Estimated by a model fitted to DFT

face-centered cubic Au (110) grown on monoclinic Bi2O3 (10-1) by ML-estimated r2SCAN+rVV10 (remark: this method failed a lab check: work of separation) → work of separation 0.6 J/m²